Y2O3 (C2/m), (010) surface, from the bulk band edges | ML-HSE06 | ionization energy: 5.5 eV